These calculated values have been blurred a little, so none is exact.

The approximate HSE06 result for the metastable transition level below conduction band (0/-1) of an O monovacancy next to a H interstitial in alpha-Al2O3 (R-3c) is 1.5 eV.
Result for an O monovacancy next to a H interstitial in wurtzite BeO, approximate HSE06 level, metastable transition level below conduction band (-1/-2): about 0.3 eV.
For C on O's site next to interstitial H in beta-Ga2O3 (C2/m), approximate HSE06 gives the metastable transition level below conduction band (+4/+3) as 2.63 eV.
[approximate HSE06] The metastable transition level below conduction band (+2/+1) for a S substitutional on O next to a Ti substitutional on Ga in monoclinic Ga2O3 is 3.96 eV.
With approximate HSE06, the metastable transition level below conduction band (-1/-2) for F on O's site next to N on O's site in θ-Al2O3 (C2/m) is about 0.71 eV.
Next is a Li substitutional on Zn next to an O monovacancy in monoclinic InGaZnO4 (indium gallium zinc oxide) (P2/m, modeled as an ordered alloy), where approximate HSE06 puts the metastable transition level below conduction band (0/-1) at about -0.25 eV.
Within approximate HSE06, the metastable transition level below conduction band (-3/-4) for an oxygen divacancy in α-Al2O3 (remark: v_O–v_O(-4) may not be converged; the host may rearrange around v_O–v_O(-4)) comes to about 0.53 eV.
With approximate HSE06, the metastable transition level below conduction band (-1/-2) for a H interstitial next to a H interstitial in cubic CaF2 (calcium fluoride) (Fm-3m) is about 3.33 eV.
The approximate HSE06 data give the metastable transition level below conduction band (+1/0) for a C substitutional on O next to a Ca substitutional on Al in alpha-Al2O3 as about 4.3 eV.
Density functional theory with approximate HSE06 puts the metastable transition level below conduction band (+1/0) for an As-on-Ga antisite defect next to a H interstitial in ZB GaAs at about 0.46 eV.
Note that the approximate HSE06 metastable transition level below conduction band (0/-1) for a F substitutional on O next to an Y substitutional on Zr in zircon-type ZrSiO4 is about 0.1 eV.
Question: For C on O's site next to Ta on Zr's site in monoclinic ZrO2 (P21/c), what is the metastable transition level below conduction band (+1/0) in approximate HSE06? Answer: 1.91 eV.
Based on approximate HSE06, the metastable transition level below conduction band (+1/0) for a Cu interstitial in m-HfO2 is estimated at 0.89 eV.
Within the approximate HSE06 approximation, the metastable transition level below conduction band (+1/0) for an O monovacancy in tetragonal SnO takes the value about 1.1 eV.
